crystal, functional, remark, metal gate effective work function [eV]
"a-Al2O3 with a crystalline PdRe overlayer, interfacial oxygen 2 nm⁻²", ML-r2SCAN, a learned potential made the glass; this method failed a lab check, 4.99